formula  symmetry  method  result
(11-22) Au5Ga3 surface  P63/mcm  ML-LDA  WF 4.91 eV
(112) BaAl5CoRu surface  I4/mmm  ML-RPBE  RPBE adsorption energy of H -0.57 eV